Please note that all values here are machine-learned estimates of the indicated method's results, not actual calculations or measurements. Some random noise has been added.

Note on Ga at a site normally held by Ge directly beside S on the Ge sublattice in Ge: pair binding strength (energy by which the neutral pair lies below its separate neutral constituents) with ML-HSE06 is 1.66 eV.
With the ML-HSE06 functional, the pair dissociation energy (energy needed to split the neutral pair into isolated neutral defects) for a defect pair in zinc-blende GaP with interstitial O next to interstitial Mo works out to 1.4 eV.
With the ML-HSE06 functional, the binding energy (drop in energy from two distant neutral defects to one neutral pair) for interstitial N immediately neighbouring Ta at a site normally held by Zn in ZnTe works out to 4.61 eV.
ML-r2SCAN segregation energy per atom (most stable interface position minus a position inside the semiconductor) for a single S atom replacing Si at an interface site in the Yb (fcc)/Si(110) stack (remark: an idealized interface): -2.7 eV.
The ML-HSE06 prediction for the total cluster binding energy of a vacancy decorated with three S and one Be on adjacent substitutional sites in silicon (remark: all defects neutral) is 9.8 eV.
Question: For Nb-ended NbB2(0001) (aluminium diboride structure) coated with Au(111), with S at 6.0 atoms per nm² at the boundary (remark: not checked against measurements), what is the relaxed film-substrate work of separation in ML-r2SCAN? Answer: 0.9 J/m2.
Property: binding energy (cost of moving the two defects far apart, all species neutral); system: the first-neighbour pair formed by substitutional S on the Si site and one O atom in place of a host Ge atom in SiGe, ordered as zinc blende (the real alloy is random); ML-HSE06 value: 2.23 eV.
We report the ML-HSE06 binding energy (neutral pair relative to its separate neutral parts, positive if bound) for a pair of adjacent defects in CdTe (F-43m) comprising an extra Mn atom between lattice sites and the Co interstitial as 2.1 eV.
The ML-r2SCAN+rVV10 relaxed separation energy per unit area for an overlayer of Pb(111) on scheelite-type HfGeO4(112) with Cl at 3.9 atoms per nm² at the buried interface (remark: this method failed a lab check: a work of adhesion's change between two substrates) is 1.4 J/m².
Q: What is the ML-r2SCAN segregation energy (final minus initial energy as the dopant leaves the semiconductor interior for the best interface site) for substitutional Be on the Si site at the interface of Si(001) with an overlayer of amorphous Zr0.7La0.3O1.85 (remark: an idealized interface; a learned potential made the glass)? A: -0.5 eV.
The ML-r2SCAN functional places the best-site segregation energy (interface minus semiconductor interior) for Bi at a site normally held by Ge placed at the Y3Si5-on-Ge(001) interface (remark: an idealized interface) at -1.9 eV.
System: the TiB2/Si(111) interface with N at a site normally held by Si (remark: an idealized interface); functional: ML-r2SCAN; bulk-to-interface transfer energy (dopant energy at the best interface site minus that in the semiconductor): -2.7 eV.
We consider the Ga(010)/rutile-type TiO2(110) interface after the addition of Cl at 1/3 monolayer coverage (remark: not checked against measurements), for which the ML-r2SCAN interfacial work of separation is 0.5 J/m2.
For the vacancy-centred Te3SV cluster in Si, ML-HSE06 gives the vacancy-dopant cluster binding energy (amount by which the neutral cluster lies below all its isolated neutral parts) as 11.0 eV.
Question: For a vacancy decorated with two As on adjacent substitutional sites in Si (Fd-3m) after capturing Cu at an interstitial site, what is the capture energy (drop in energy on adding one neutral interstitial to the neutral cluster) in ML-HSE06? Answer: 3.61 eV.
For S at an interstitial site next to Ni on the Hf sublattice in hafnon, HfSiO4, ML-HSE06 gives the pair binding energy (energy of the isolated neutral defects minus that of the neutral pair) as 4.0 eV.
Going by ML-r2SCAN, the interfacial dopant segregation energy for the N_Si substitutional defect at the boundary between Si(110) and a film of V3Pd (remark: an idealized interface) should be -2.35 eV.
For a system consisting of an overlayer of Cu(111) on V2O5(001) (shcherbinaite structure) with 0.50 ML of Mg at the buried interface (remark: this method failed a lab check: a work of adhesion's change between two substrates), the ML-r2SCAN+rVV10 work of separation (relaxed separated slabs minus the joined interface, per unit area, with the impurity on its preferred side) is 1.6 J/m2.
